Task: estimate the ML-r²SCAN+rVV10 result for Mo(110) on Sn-ended CaSnO3(010) (orthorhombic perovskite structure) (remark: this method failed a lab check).
Answer: separation work 3.14 J/m2

Task: estimate the ML-r²SCAN result for Ca$_2$SrS$_3$ in P$\bar{1}$.
Answer: electronic part of the relative permittivity (ε$_{el}$) 4.47

Task: estimate the ML-r²SCAN+rVV10 result for Y24Te12P9Ir2Pt in P3.
Answer: G-modulus 44.7 GPa

Task: estimate the ML-HSE06 result for Tl2Cu2NiF6 in C2/m.
Answer: electronic part of the relative permittivity (ε$_{el}$) 3.37